Surrogate-model predictions

Task: estimate the ML-r²SCAN result for Lu migration by the interstitial mechanism in SiC [P63mc] (4H, charge +3).
Answer: migration barrier 2.45 eV

Q: What does estimated HSE give for an As$_\text{N}$-Ta$_\text{Ga}$ pair in alpha-GaN?
A: The E$_{bind}$ (positive if bound) for (As$_\text{N}$-Ta$_\text{Ga}$)$^{0}$ from As$_\text{N}^{0}$ + Ta$_\text{Ga}^{0}$ is 0.45 eV.

Q: What does ML-r²SCAN give for Co migration by the interstitial mechanism in HfO2 [Pca21] (polar orthorhombic, charge +2)?
A: The migration barrier is 2.76 eV.